These calculated values have been blurred a little, so none is exact.

Property: vacancy formation energy; system: Zn migration by the vacancy mechanism in Ni (Fm-3m, fcc, on Ni's site, paired with a vacancy of Ni); approximate r2SCAN value: about 1.2 eV.
We consider PdGe on Cd2SeTe(110) (remark: this method failed a lab check: a barrier's change between two contacts on one III–V crystal; this method failed a lab check: a barrier's change between two nitrides or other such compounds on Si or Ge), for which the approximate r2SCAN with HSE06 band edges hole barrier is 1.2 eV.
Q: What is the approximate HSE06 metastable transition level above valence band (0/-1) for a complex of a chlorine dopant on an oxygen site and a magnesium dopant on a zirconium site (Cl_O–Mg_Zr) in monoclinic ZrO2 (#14)? A: 1.05 eV.
Note that the approximate r2SCAN+rVV10 work of separation for Au(001) on Ta3N5(110) (pseudobrookite structure) (remark: this method failed its lab check) is about 0.88 J/m².
Approximate r2SCAN+rVV10 with HSE06 band edges puts the conduction offset (film less substrate) for the rhombohedral NdAlO3(0001)/hexagonal MoS2(0001) heterojunction (remark: 4f levels left out) at about 2.40 eV.
Approximate r2SCAN | substitutional Te on Ge or Si sites at the Si/Si0.75Ge0.25(001) heterointerface (1.66×10¹⁴ cm⁻²) (remark: the alloy is an ordered stand-in) | segregation energy (from the interior of Si0.75Ge0.25) | -0.1 eV
For H_i at the Al0.25Ga0.75As/GaAs(001) heterointerface (1.56×10¹⁴ cm⁻²), the segregation energy (from the interior of Al0.25Ga0.75As) expected from approximate HSE06 is 0.0 eV.
The partition energy (inside Si0.5Ge0.5 less inside Si) obtained with approximate HSE06 for As in place of Ge or Si at the interface of Si0.5Ge0.5 on Si(110) (1.19×10¹⁴ per cm²) (remark: the alloy is an ordered stand-in) is 0.1 eV.
For a complex of a fluorine dopant on an oxygen site and a fluorine dopant on an oxygen site (F_O–F_O) in α-Al2O3 (#167), the binding energy (positive if they attract) (between neutral defects) expected from approximate HSE06 is 2.65 eV.
The electron barrier obtained with approximate r2SCAN with hybrid band edges for amorphous Be0.9Er0.1O1.05 on Ge (remark: a learned potential made the glass; this method failed its lab check; 4f levels left out) is about 3.56 eV.
System: the AlSb0.75As0.25/In0.1875Al0.25Ga0.5625Sb heterojunction on a (001) GaSb substrate; functional: approximate HSE06 with spin–orbit coupling; hole barrier from the first layer into the second: -0.4 eV.
For Al on Ti's site next to Y on Ti's site in anatase TiO2 (I41/amd), the approximate HSE06 metastable transition level above valence band (-1/-2) is about 1.3 eV.
For a complex of a hafnium dopant on a gallium site and a sulfur dopant on an oxygen site (Hf_Ga–S_O) in β-Ga2O3 (remark: Hf_Ga–S_O(+5) may not be converged; the host may rearrange around Hf_Ga–S_O(+5)), the transition level above valence band (+5/+3) expected from approximate r2SCAN is about 0.02 eV.
For reference, the approximate r2SCAN segregation energy (from the interior of Al0.25Ga0.75N) for indium sitting on aluminum or gallium sites where the Al0.25Ga0.75N layer meets the underlying GaN(0001) (2.85×10¹⁴ cm⁻²) is about 0.01 eV.
For a complex of a magnesium dopant on a gallium site and a zinc dopant on a gallium site (Mg_Ga–Zn_Ga) in monoclinic Ga2O3, the approximate HSE06 binding energy (positive if they attract) (between neutral defects) is 0.46 eV.
